Machine-learning estimates, not calculations

{"compound": "HfO₂", "space_group": "Pca2₁, no. 29", "system": "substitutional Sr impurity at the Hf site adjacent to a substitutional Mo impurity at the Hf site", "method": "surrogate DFT-HSE06", "binding energy (isolated defects minus complex) for (Mo_Hf–Sr_Hf)[3−] from Mo_Hf[−] + Sr_Hf[2−] [eV]": -0.13}
{"compound": "C", "space_group": "Fd-3m", "system": "Be on C's site next to interstitial K", "method": "estimated DFT-HSE06", "binding energy (isolated defects minus complex) for (Be_C–Kᵢ)[0] from Be_C[−] + Kᵢ[+] [eV]": 2.4}
{"compound": "diamond-cubic Ge", "system": "Cu interstitial adjacent to a substitutional Sb atom", "method": "ML-estimated DFT-HSE06", "binding energy (isolated defects minus complex) for (Sb_Ge–Cuᵢ)[0] from Sb_Ge[+] + Cuᵢ[+] + 2 e⁻ [eV]": -0.11}
{"compound": "hexagonal La₂O₃", "space_group": "P3̄m1, no. 164", "system": "H interstitial adjacent to a substitutional Ag impurity at the La site", "method": "ML-DFT-HSE06", "binding energy (isolated defects minus complex) for (Ag_La–Hᵢ)[+] from Ag_La[0] + Hᵢ[+] [eV]": 0.65}
{"compound": "zinc blende GaAs", "space_group": "F4̄3m, no. 216", "system": "substitutional Hf impurity at the Ga site adjacent to a substitutional Cu impurity at the Ga site", "method": "ML-predicted DFT-HSE06", "binding energy (isolated defects minus complex) for E_F at the CBM [eV]": 0.64}
{"compound": "2H-MoS2", "space_group": "P63/mmc", "system": "Ba on Mo's site next to Fe on Mo's site", "method": "surrogate DFT-HSE06", "binding energy (isolated defects minus complex) for E_F at the VBM [eV]": 0.37}
{"compound": "β-Si₃N₄", "system": "substitutional Fe impurity at the Si site adjacent to a substitutional B impurity at the Si site", "method": "surrogate DFT-HSE06", "binding energy (isolated defects minus complex) for (B_Si–Fe_Si)[0] from B_Si[0] + Fe_Si[0] [eV]": 0.59}
{"compound": "rhombohedral LaAlO₃", "space_group": "R3̄c, no. 167", "system": "Fe interstitial adjacent to a substitutional Mg impurity at the Al site", "method": "ML-predicted DFT-HSE06", "binding energy (isolated defects minus complex) for (Mg_Al–Feᵢ)[−] from Mg_Al[−] + Feᵢ[0] [eV]": 0.25}
{"compound": "zinc blende Si₀.₅Ge₀.₅", "system": "substitutional Sn impurity at the Si site adjacent to a substitutional K impurity at the Si site, ordered alloy phase", "method": "estimated DFT-HSE06", "binding energy (isolated defects minus complex) for (K_Si–Sn_Si)[2−] from K_Si[2−] + Sn_Si[0] [eV]": 0.05}
{"compound": "4H-SiC", "system": "native C interstitial adjacent to a substitutional Ti impurity at the Si site", "method": "surrogate DFT-HSE06", "binding energy (isolated defects minus complex) for (Ti_Si–Cᵢ)[+] from Ti_Si[0] + Cᵢ[+] [eV]": 0.96}
{"compound": "α-Al₂O₃", "space_group": "R3̄c, no. 167", "system": "substitutional W impurity at the Al site adjacent to a substitutional Ta impurity at the Al site", "method": "ML-DFT-HSE06", "binding energy (isolated defects minus complex) for E_F at the VBM [eV]": -2.22}
{"compound": "zinc blende InP", "space_group": "F4̄3m, no. 216", "system": "substitutional Sb impurity at the In site adjacent to a P antisite on the In site", "method": "estimated DFT-HSE06", "binding energy (isolated defects minus complex) for E_F at the VBM [eV]": -1.11}